{"compound": "Ca₂Pt₄Zn₃", "space_group": "Cmce", "method": "ML-r²SCAN", "plasma frequency [eV]": 3.50}